Surrogate-model predictions

{"formula": "cubic thorium mononitride (100)/cubic potassium bromide (100)", "xc": "surrogate r²SCAN+rVV10", "remark": "this method failed a lab check: work of separation", "interfacial work of separation [J/m2]": 0.33}
{"formula": "fcc copper(100)/hexagonal YCu5(0001)", "xc": "surrogate r²SCAN+rVV10", "interfacial work of separation [J/m2]": 3.44}
{"formula": "Fm-3m Ir2P(100) on P63/mcm Zr5Ge3(10-10)", "xc": "surrogate r²SCAN+rVV10", "interfacial work of separation [J/m2]": 5.42}
{"formula": "orthorhombic hafnium monosilicide (110)/cubic ZrMo2(100)", "xc": "surrogate r²SCAN+rVV10", "interfacial work of separation [J/m2]": 4.15}
{"formula": "wurtzite-stannite Cu2HgSiSe4(110)/orthorhombic AlGaN2(010) [wurtzite (10-10)]", "xc": "surrogate r²SCAN+rVV10", "interfacial work of separation [J/m2]": 0.75}
{"formula": "cubic niobium-tin(110)/orthorhombic titanium monosilicide (001)", "xc": "surrogate r²SCAN+rVV10", "interfacial work of separation [J/m2]": 4.14}
{"formula": "cubic ScPt(110)/ε-Cu15Si4(100)", "xc": "surrogate r²SCAN+rVV10", "interfacial work of separation [J/m2]": 2.92}
{"formula": "hexagonal Ti2GaC(0001)/orthorhombic Zr3AlN(001)", "xc": "surrogate r²SCAN+rVV10", "interfacial work of separation [J/m2]": 3.59}